Estimated by a model fitted to DFT

compound	symmetry	system	method	migration barrier [eV]
SiGe	F-43m	Al migration by the interstitial mechanism, ordered zinc-blende, charge +3	ML-predicted r2SCAN	0.85
YF3	Pnma	S migration by the vacancy mechanism, orthorhombic, on F's site, paired with a vacancy of F, charge 0	ML-r2SCAN	1.16
HfO2	Pca21	As migration by the interstitial mechanism, polar orthorhombic, charge 0	ML-estimated r2SCAN	0.97
Si2N2O	Cmc21	He migration by the interstitial mechanism, orthorhombic, charge -2	ML-r2SCAN	0.8
SiC	P63mc	Cr migration by the vacancy mechanism, 4H, on C's site, paired with a vacancy of C, charge -1	ML-predicted r2SCAN	4.23
cuprite Cu₂O	-	diffusion of interstitial Fe, doubly positive	ML-r2SCAN	0.56
rutile GeO₂	-	vacancy-assisted diffusion of substitutional Ga on O sites, singly positive	ML-predicted r2SCAN	3.11
ordered zinc-blende InGaAs₂	-	diffusion of interstitial B, singly negative	ML-predicted HSE06	1.09